- interface between Cr(110) and Sn-terminated CaSnO3(010) (orthorhombic perovskite structure): ML-r2SCAN+rVV10 (remark: this method failed a lab check) contact angle (CA) 90 degrees